Machine-learning estimates, not calculations

Crystal & Functional & Remark & Ideal work of separation (W_sep) [J m-2] \\
\hline
P63/mmc V2AlC(10-10) on P63/mmc Hf(10-10) & surrogate r²SCAN+rVV10 & - & 3.33 \\
hexagonal Hf3Al3C5 (0001)/orthorhombic LaAsTe (001) & surrogate r²SCAN+rVV10 & this method failed a lab check: work of separation & 1.54 \\
Pnma ZrGe(010) on P4132 Ta3Al2C(100) & surrogate r²SCAN+rVV10 & - & 3.18 \\
tetragonal BaMoO4 (001)/rhombohedral Al2O3 (0001) & surrogate r²SCAN+rVV10 & - & 1.19 \\
cubic ScAl3 (100)/trigonal La2O2S (01-11) & surrogate r²SCAN+rVV10 & this method failed a lab check: work of separation & 1.22 \\
Ibam V6Si5(010) on P63/mmc Ti3Al(10-10) & surrogate r²SCAN+rVV10 & - & 4.47 \\
B2 HoRh (110)/spinel Mg2GeO4 (110) & surrogate r²SCAN+rVV10 & this method failed a lab check: work of separation & 2.78 \\
Pm-3m HoHg(100) on Ibam V6Si5(010) & surrogate r²SCAN+rVV10 & - & 3.36 \\